Machine-learning estimates, not calculations

Task: estimate the ML-predicted HSE06 result for the yttrium-sodium pair (YHf–NaHf) in HZO (Pc, no. 7) (ordered alloy phase).
Answer: pair binding energy for Fermi level at the host's own trapped hole's level (energy cost of separating the pair) 0.53 eV

Q: What does estimated HSE06 give for the zinc-tin pair (ZnMo–SnMo) in molybdenite (molybdenum disulfide) (P6₃/mmc, no. 194)?
A: The pair binding energy for (Sn_Mo-Zn_Mo)⁻ formed from Sn_Mo⁻ + Zn_Mo⁰ (energy cost of separating the pair) is 0.59 eV.

Task: estimate the ML-estimated HSE06 result for Mo on Ga's site next to a vacancy of O in β-Ga2O3 (C2/m) (remark: shallow levels aren't counted).
Answer: (+/2+) defect level above the top of the valence band 2.34 eV

Q: What does ML-estimated HSE06 give for the selenium-aluminum pair (SeN–AlSi) in β-silicon nitride (P6₃/m, no. 176)?
A: The pair binding energy for neutral defects (energy cost of separating the pair) is 5.08 eV.